ML-r2SCAN predicts that Sc6MnNi (P21/m, No. 11) has a largest spin moment within a sphere of 3.7 μB.

ML-r2SCAN predicts that La3AlTe6 (Cmc21) (at 300 K) has a lattice thermal diffusivity of 1.4 mm²/s.